Learned estimates of DFT results for materials that may not exist (not calculations).

At the ML-r²SCAN level, InHf3F15 in R-3c, No. 167 (remark: without LO-TO splitting) shows a highest zone-center phonon frequency of 655 cm-1.
At the ML model of a learned potential level, amorphous Si–Y–Ti–O (24.6 at.% Si, 4.8 at.% Y, 4.8 at.% Ti and 65.9 at.% O) shows a density of 2.70 g/cm³.
At the ML-r²SCAN level, Ca3GaN3 in P63/m, No. 176 (remark: without LO-TO splitting) shows a highest zone-center phonon frequency of 622 cm-1.
According to ML-r²SCAN+rVV10, SrP15 in P-1, No. 2 has a formation energy of -0.16 eV/atom.
According to ML-r²SCAN with HSE06's shift, amorphous SiSbSe (atomic ratio Si:Sb:Se = 17:45:38) (remark: a learned potential made the glass; this method failed a lab check) has an estimated Tauc gap of 0.69 eV.
According to ML-r²SCAN+rVV10 with HSE06 band edges, the Fm-3m NaH(100)/Pnma Bi2S3(100) interface has a valence offset (film less substrate) of 0.32 eV.
According to ML-r²SCAN+rVV10, K3Zn3Sb3Te11S2 in P1, No. 1 has a formation energy of -0.51 eV/atom.
At the ML-r²SCAN level, the (150) surface of TeCrO4 in Cc shows a surface energy of 0.79 J/m2.